| compound | functional | remark | work of separation [J/m²] |
|---|---|---|---|
| ErMg(110) on top of rhombohedral Ga2O3(0001), fit 2 | ML-r²SCAN+rVV10 | this method failed a lab check | 3.2 |
| PtO2(110) on top of NiAl(110) | ML-r²SCAN+rVV10 | this method failed a lab check | 3.5 |